# Estimates from a network trained on simulations for possibly hypothetical materials (not calculations)

Calculations on monoclinic CaLaO(O₂)F (Cm) (T = 300 K) with ML-r2SCAN yield a heat-capacity-weighted anharmonic linewidth-to-frequency ratio in percent of 3.7.

Calculations on cubic Zn₃BiI₃ (Pm3̄m) with ML-r²SCAN + spin-orbit coupling yield a r2SCAN+SOC band gap of 0.6 eV.

With ML-r2SCAN, we obtain for tetragonal LaCuIn (I4₁md) an intensity reflection coefficient at 550 nm of 50 %.

Calculations on hexagonal ThCuCd (P6̄2m) with ML-r2SCAN yield a light transmittance τ_v of a 10 nm layer of 20 %.

With ML-r²SCAN+U and HSE06, we obtain for orthorhombic BaAgF₅ (P2₁2₁2₁) a RI of 1.7.

Calculations on the (001) face of orthorhombic DySBr (Pmmn) with ML-r²SCAN+rVV10 (remark: 4f levels left out) yield an estimated band gap at the surface of 3.2 eV.

With ML-HSE06, we obtain for nitrogen substituting for tellurium (N_{Te}) in cubic Zn₃BeTe₄ (P4̄3m) (remark: further charges may be stable) an acceptor level (0/1-) below E_c of 2.7 eV.

With ML-r2SCAN, we obtain for La2ScCd2CuSn3 (Pnma) a Fermi-surface rms average of v_F of 3.1 ×10⁵ m/s.

With ML-r²SCAN+rVV10 shifted to the HSE06 gap, we obtain for orthorhombic Lu₃ScO₄Br₄ (Amm2) a coefficient of direct absorption for 589 nm light of 0 per μm.

Calculations on Ti6MoSb2 (P-62m) with ML-r2SCAN yield an unscreened Drude plasma energy of 1.9 eV.

With ML-r²SCAN+rVV10, we obtain for orthorhombic AgInSnO₄ (Imma) (T = 300 K) a cutoff frequency for 90% of the phonon heat transport of 239 cm-1.

Calculations on rhombohedral TaV₃C₄ (R3̄m) with ML-r2SCAN yield a total density of states (TDOS) at E_F of 0.45 per eV per atom.

Calculations on orthorhombic HfIr₂Ru (Immm) with ML-r2SCAN yield a light transmittance τ_v of a 10 nm layer of 18 %.

With ML-r2SCAN, we obtain for triclinic Sr₂PCBrN (P1) a Fröhlich electron-phonon coupling parameter for holes of 4.

With ML-r²SCAN+rVV10, we obtain for trigonal Pt₂GeTe (P31m) a V/N of 20 Å³ per atom.

With ML-r2SCAN, we obtain for rhombohedral YScPTe (R3m) a total density of states (TDOS) at E_F of 0.51 per eV per atom.